Learned estimates of DFT results for known or invented materials (not calculations).

| Formula | Symmetry | System | Theory | Remark | Result |
|---|---|---|---|---|---|
| Ca2GeS4 | Pnma | P on S's site | ML-r2SCAN with HSE06 band edges | further charges may be stable | (-/0) defect level above the top of the valence band 1.88 eV |
| tetragonal Cu | I4/mmm | dilute limit of Co doping | ML-r2SCAN | - | enthalpy of solution from the pure element 0.52 eV |